compound & space group & functional & Debye temperature θ$_{D}$ [K] \\
\hline
Ba2CoReO6 & Fm-3m & ML-r2SCAN+U & 398 \\